Surrogate-model predictions

Crystal, Symmetry, System, Method, Binding energy in the neutral charge state [eV]
monoclinic HfO2, P21/c, Ni_i interstitial beside Br replacing an O atom, estimated HSE06, 0.7